Estimated by a model fitted to DFT

Formula & System & Method & Remark & Result \\
\hline
Hf0.5Zr0.5O2 in hafnia's polar orthorhombic form, with Hf and Zr in alternate (001) planes & B on the Hf sublattice adjacent to the Si-on-Hf substitution & estimated HSE06 & shallow levels aren't counted & transition level below conduction band (-1/-3) 0.51 eV \\
α-quartz SiO2 & Se substituting for O immediately neighbouring the Sn_Si substitutional defect & estimated HSE06 & shallow levels aren't counted & transition level below conduction band (+3/+1) 6.87 eV \\
SiGe, ordered as zinc blende (the real alloy is random) & Be at an interstitial site paired with one Ga atom in place of a host Ge atom at nearest-neighbour distance & ML-estimated HSE06 & shallow levels aren't counted & transition level below conduction band (+1/-1) 0.33 eV \\
monoclinic HfO2 & 1NN complex of a single Nb atom replacing Hf with Na occupying one Hf site & ML-predicted HSE06 & shallow levels aren't counted & transition level below conduction band (0/-2) 4.31 eV \\